According to ML-r2SCAN+rVV10 with HSE06 band edges, TiS3(001) contacted by Ru(0001), coincidence cell 2 (remark: this method failed a lab check) has an E_c − E_F at the interface of 0.13 eV.

At the ML-r2SCAN+rVV10 level, a hexagonal CdS(10-10)/MgGeO3(11-1) stack (remark: this method failed a lab check) shows an ideal work of separation (W_sep) of 0.73 J/m^2.